# ML estimates for real and hypothetical materials (not simulated directly)

crystal, symmetry, system, theory, conduction band minimum below the vacuum level [eV]
tetragonal Ag1 Al1 Mg2 S4 (001) surface, "I-42m, #121", from the bulk band edges, ML-HSE06, 4.14
orthorhombic GaNbO4 (gallium niobate), "Cmmm, #65", "(010) face, from the bulk band edges", ML-HSE06, 5.14
orthorhombic ordered BaSe0.8S0.2 (010) surface, "Immm, #71", from the bulk band edges, ML-HSE06, 2.06
tetragonal CuGaS2 (copper gallium sulfide), "I-42d, #122", "(102) face, from the bulk band edges", ML-HSE06, 3.80
monoclinic Ca1 F4 Mg1 (010) surface, "P2_1/c, #14", from the bulk band edges, ML-r2SCAN, 0.97
monoclinic In2 Mn1 Ni1 O6 (010) surface, "P2_1/c, #14", from the bulk band edges, ML-r2SCAN+U, 4.75
triclinic B2 Fe1 Mn1 O6 (11-1) surface, "P-1, #2", from the bulk band edges, ML-HSE06, 5.58
orthorhombic O5 Sr1 V2 (102) surface, "Pmmn, #59", from the bulk band edges, ML-HSE06, 3.13
orthorhombic CoHPO3·H2O (100) surface, "Pca2_1, #29", from the bulk band edges, ML-HSE06, 2.24
Mg3Zn4Cd2In2S12, I-42m, "(110) surface, from the bulk band edges", ML-r2SCAN, 4.07
rhombohedral AsO2 (arsenic dioxide), "R-3, #148", "(11-20) face, from the bulk band edges", ML-r2SCAN, 3.33
half-Heusler VFeSb (100) surface, -, from the bulk band edges, ML-r2SCAN, 3.52
trigonal O6 Se1 Si1 Sr1 (0001) surface, "P312, #149", from the bulk band edges, ML-HSE06, -0.17
tetragonal Mg5 O8 (110) surface, "P4_122, #91", from the bulk band edges, ML-r2SCAN, 1.77
monoclinic Al1 As2 K3 (111) surface, "P2_1/c, #14", from the bulk band edges, ML-r2SCAN+rVV10, 1.37
monoclinic ordered V2Te2.5S2.5 (001) surface, "C2, #5", from the bulk band edges, ML-HSE06, 4.72